A fitted model's guesses for possibly hypothetical materials (not first-principles results).

ML-r²SCAN+rVV10 run on NiS(10-11)/BaH2(100) finished: shortest film–substrate distance = 1.5 Å